Estimated by a model fitted to DFT

film of V3Ge(111) (Pm-3n) on PtTe2(0001) (P-3m1) by ML-r2SCAN+rVV10 -> work of separation 2.64 J/m²